| formula | symmetry | system | method | migration energy ΔEm [eV] |
|---|---|---|---|---|
| orthorhombic Ge2 Sn5 Te2 | Cmce | Sn diffusing interstitially, path: the easiest | ML-r²SCAN on a learned potential's paths | 0.23 |
| cubic Sb | Pm-3m | Sb diffusing interstitially, path: the easiest | ML-r²SCAN on a learned potential's paths | 0.05 |
| monoclinic Cu9 Ni3 Y1 | C2/m | Ni vacancy migration, path: the easiest | ML-r²SCAN on a learned potential's paths | 1.15 |
| orthorhombic Sc5 Se2 Si2 | Cmce | Sc diffusing interstitially, path: the easiest | ML-r²SCAN on a learned potential's paths | 0.62 |
| Y8Si5N | I-4 | Y migration by the vacancy mechanism, path: the easiest | ML-r²SCAN on a learned potential's paths | 0.99 |
| monoclinic Dy2 O7 Ti2 | C2/m | Ti diffusing interstitially, ion charge: 4, path: the easiest | ML-HSE06 on a learned potential's paths | 1.10 |
| PrTm3O6 | Ia-3 | O migration by the vacancy mechanism, charge: -2, path: the easiest | ML-HSE06 on a learned potential's paths | 0.83 |
| orthorhombic N5 Sr5 Ta1 | Pbcm | Sr diffusing interstitially, ion charge: 2, path: the easiest | ML-r²SCAN on a learned potential's paths | 0.36 |